Surrogate-model predictions

surrogate r2SCAN meta-GGA gives As interstitial migration in 4H-carborundum in P6_3mc (+3 charge state) a migration barrier of 2.61 eV.